Estimated by a model fitted to DFT

[surrogate r2SCAN+rVV10] Pm-3m LaSn3(110) on Fd-3m LuRh2(100): work of separation per unit area = 3.07 J m-2